Estimates, from a fitted model

Columns: ML-estimated E_g [eV]; ML-estimated ΔH_f [eV/atom]; ML-estimated total thermal conductivity [W m⁻¹ K⁻¹]
Rb2Sn0.03Te0.97Cl6 | 2.5 -1.43 0.60
ZnGe0.99Si0.01P2 | 2.0 -0.28 28
tetragonal La8S15Sc2 [I41cd, no. 110] | 2.1 -2.42 1.3
monoclinic Sr0.4Ca1.6Co2O5 [P21/m, no. 11] | 1.2 -2.19 3.1
Al0.96B0.04N [P63mc] | 6.0 -1.61 33
Al0.5Ga0.5Sb | 1.2 -0.25 18
BCrO4Sn | 2.2 -2.20 3.6
orthorhombic BaIn2Te4 [Pnma, no. 62] | 1.5 -0.89 0.70
Cu3LiO6Zr2 | 3.3 -2.34 3.1
S5Y2Zr | 1.7 -2.16 1.8
Cu2ZnSn0.56Ge0.44S4 | 1.7 -0.58 2.9
Br7Cs2HSrTe | 2.6 -1.43 0.29
Dy2O16P4Sr3 | 7.0 -3.30 1.6
K1.4H0.6SeO4 | 5.1 -1.41 1.3
Sr8.007Ge2.043Bi7.3131Sb0.6359Se24 | 0.73 -1.05 0.44
GaSbPb2O6 | 3.1 -1.61 2.4
KLaO4Te | 4.0 -2.38 1.2
Ca2FeO6Sb | 2.3 -2.46 4.2
HoILa2O4 | 4.5 -3.55 2.7
O8PRhSr4 | 2.3 -2.82 1.4
AsLaOSr | 1.6 -2.46 2.5
Ba0.79Ge0.21S | 2.8 -1.96 1.0
In4PbTe3 | 0.31 -0.33 7.9
Cu2HgGeO4 | 1.3 -1.00 2.2